1. La<sub>2</sub>Gd<sub>3</sub>AlFe<sub>13</sub>Cu<sub>9</sub>O<sub>42</sub>(-131) surface [P1, no. 1]: ML-r2SCAN+U ionization energy 5.89 eV
2. potassium hexafluoroniobate(V) [P4<sub>2</sub>/mcm, no. 132], (102) slab: ML-r2SCAN ionization energy 9.91 eV
3. Hf<sub>3</sub>WN<sub>6</sub>(130) surface [Cmc2<sub>1</sub>, no. 36]: ML-r2SCAN ionization energy 5.04 eV
4. MgZnP<sub>2</sub>(010) surface [Pca2<sub>1</sub>, no. 29]: ML-r2SCAN ionization energy 4.63 eV
5. olivine-type NaYGeO<sub>4</sub>(111) surface: ML-r2SCAN ionization energy 5.46 eV
6. Al<sub>2</sub>Re<sub>2</sub>Te<sub>5</sub>(01-12) surface [R-3, no. 148]: ML-r2SCAN ionization energy 4.84 eV
7. Rb<sub>2</sub>Au<sub>2</sub>Se<sub>3</sub>O(10-1) surface [P2<sub>1</sub>, no. 4]: ML-r2SCAN+rVV10 ionization energy 4.40 eV
8. barium aluminum oxide(130) surface [Cmcm, no. 63]: ML-r2SCAN ionization energy 4.53 eV
9. NaCaAt<sub>3</sub>(12-32) surface [R3c, no. 161]: ML-r2SCAN ionization energy 6.08 eV
10. Ti16O31 [C2/m], (131) surface: ML-r2SCAN ionization energy 4.49 eV
11. MnScCrO<sub>8</sub>(101) surface [Pmmn, no. 59]: ML-r2SCAN+rVV10 ionization energy 8.09 eV
12. Ga<sub>16</sub>AsN<sub>15</sub>(211) surface [Im-3m, no. 229]: ML-r2SCAN ionization energy 5.09 eV
13. SrSc<sub>2</sub>Te<sub>4</sub>(10-2) surface [P2/m, no. 10]: ML-r2SCAN+rVV10 ionization energy 4.93 eV
14. SrSb2S6 [P-31m], (0001) surface: ML-r2SCAN ionization energy 4.84 eV
15. Rb2BiScTe4 [P2/m], (111) surface: ML-r2SCAN+rVV10 ionization energy 4.52 eV
16. (011̄)-oriented HgGeO₃ surface [P1̄]: ML-r2SCAN+rVV10 ionization energy 7.37 eV
17. Cd27TeSe26 [F-43m], (110) surface: ML-r2SCAN ionization energy 5.90 eV
18. BaIn<sub>2</sub>H<sub>8</sub>(100) surface [P4/mnc, no. 128]: ML-r2SCAN ionization energy 6.27 eV
19. RbNa3SnO4 [I41/a], (112) surface: ML-r2SCAN ionization energy 3.81 eV
20. K<sub>2</sub>Cd<sub>3</sub>Te<sub>4</sub>(100) surface [C2/c, no. 15]: ML-r2SCAN+rVV10 ionization energy 3.77 eV
21. BaMn<sub>3</sub>S<sub>4</sub>(10-14) surface [R-3m, no. 166]: ML-r2SCAN ionization energy 4.08 eV
22. Nd<sub>4</sub>NiRh<sub>3</sub>O<sub>12</sub>(1-12) surface [P-1, no. 2]: ML-r2SCAN (remark: 4f levels left out) ionization energy 4.88 eV
23. Sc<sub>2</sub>MoO<sub>6</sub>(42-1) surface [C2/c, no. 15]: ML-r2SCAN ionization energy 7.22 eV
24. BeGeP<sub>2</sub>(101) surface [C222, no. 21]: ML-r2SCAN ionization energy 5.52 eV
25. PtZrO4 [P2/c], (110) surface: ML-r2SCAN ionization energy 6.32 eV
26. CsBi2F7 [C2/c], (111) surface: ML-r2SCAN ionization energy 7.28 eV
27. SnPb<sub>2</sub>TeSe<sub>2</sub>(01-12) surface [P-3m1, no. 164]: ML-r2SCAN+rVV10 ionization energy 4.44 eV
28. thallous selenite(20-1) surface [C2/m, no. 12]: ML-r2SCAN+rVV10 ionization energy 5.26 eV
29. CuMg2InTe4 [I-42m], (110) surface: ML-r2SCAN+rVV10 ionization energy 5.33 eV
30. MDH(110) surface [P2<sub>1</sub>/c, no. 14]: ML-r2SCAN ionization energy 5.70 eV
31. LiCu<sub>2</sub>SbSe<sub>4</sub>(001) surface [I-42m, no. 121]: ML-r2SCAN ionization energy 5.11 eV
32. Sn(OH)Br(001) surface [P2<sub>1</sub>2<sub>1</sub>2<sub>1</sub>, no. 19]: ML-r2SCAN+rVV10 ionization energy 6.10 eV